# Machine-learning estimates for materials that may not exist

We ran ML-HSE06 on the N_Se defect in Cu2Al2TeSe3 (space group C2, no. 5) (remark: further charges may be stable) and found that its transition level above valence band (0/-1) is 0.09 eV.